Estimates, from a fitted model

For each compound: ML-estimated coefficient of thermal conductivity [W/(cm K)]; ML-estimated Debye temperature [K]
Ge2SiSe4, 0.0113 188
LiY$_{0.9}$Lu$_{0.1}$F$_{4}$ [I4$_{1}$/a], 0.051 418
B$_{4}$PdS$_{7}$, 0.097 307
In$_{3}$Te$_{3}$CrCl$_{6}$, 0.0070 164
BeGeAs$_{2}$, 0.371 410
EuBr2, 0.0102 162
Ta$_{3}$NiSe$_{6}$, 0.0217 226
Ge$_{0.15}$Mg$_{2}$Sn$_{0.85}$, 0.0389 363
Ca$_{5}$In$_{4}$Bi$_{5}$, 0.108 160
Ba$_{0.04}$Sr$_{0.96}$N$_{2}$, 0.0328 353
BeGa$_{1.982}$Cr$_{0.018}$O$_{4}$, 0.118 666
CrIn$_{2}$Sb$_{2}$, 0.0169 182
KLu(WS$_{4}$)$_{2}$, 0.0168 175
CrAsS$_{4}$, 0.0376 268
MnSe$_{3}$, 0.0182 223
Ba$_{0.48}$Sr$_{0.52}$F$_{2}$, 0.0355 316